At the ML-RPBE level, a (116)-oriented surface of Al1 Au7 P3 Sr2 (No. 119) shows a DFT (RPBE) adsorption energy for H* of -0.12 eV.

According to ML-r2SCAN+rVV10 with HSE06 band edges, the monoclinic HfSe3 (001)/tetragonal BaTiO3 (110) heterojunction has a VBO (HfSe3 − BaTiO3) of 1.05 eV.

According to ML-DFT (r2SCAN), an isolated Zn solute atom in silver has a solution energy referenced to the solute's elemental chemical potential of -0.06 eV.

According to ML-r2SCAN+rVV10, a dilute In solute in Bi (R-3m) has a solution energy referenced to the solute's elemental chemical potential of 0.29 eV.